Predictions of a model fitted to DFT for materials that may not exist

LiAuGe (space group #194)
functional: ML-r²SCAN
resistivity–mean free path product along the worst axis: 15.0 ×10⁻¹⁶ Ω m²